formula; symmetry; case; method; remark; result
Ca₆F₄O₃S; P-1; -; ML-HSE06; -; estimated band gap with spin-orbit coupling 4.79 eV
Cu₆KNi₂S₁₁Ta₃; Imm2; Ti(Ta) defect, at the defect's most favorable μ limit; ML-r2SCAN+rVV10 with HSE06 band edges; further charges may be stable; formation energy with Fermi level at valence band top (charge 0) 0.72 eV
VB₂ (10-11) [P6/mmm] on top of In (101) [I4/mmm]; -; -; ML-r2SCAN+rVV10; -; contact potential 0.75 eV
CdMg₂Te₃; Cmc2₁; Cd(Te) defect, at the defect's most favorable μ limit; ML-r2SCAN with HSE06 band edges; further charges may be stable; formation energy with Fermi level at valence band top (charge -1) 4.93 eV